1. Ba2O9P5 [P4/mmm], O vacancy (V(O)) diffusion, path: the easiest: ML-r2SCAN on a learned potential's paths migration energy ΔEm 0.84 eV
2. InMgRh2 [P4/mmm], In vacancy (V(In)) diffusion, path: the easiest: ML-r2SCAN on a learned potential's paths migration energy ΔEm 1.83 eV
3. Ni2Zr [Immm], Ni vacancy (V(Ni)) diffusion, path: the easiest: ML-r2SCAN on a learned potential's paths migration energy ΔEm 0.83 eV
4. LuMn2Ge2 [I4/mmm], Mn migration by the vacancy mechanism, path: the easiest: ML-r2SCAN on a learned potential's paths migration energy ΔEm 1.38 eV